{"formula": "Ca₂SiS₄", "sg": "Ama2, orthorhombic", "xc": "ML-r²SCAN+rVV10", "electron effective mass [m0]": 0.75}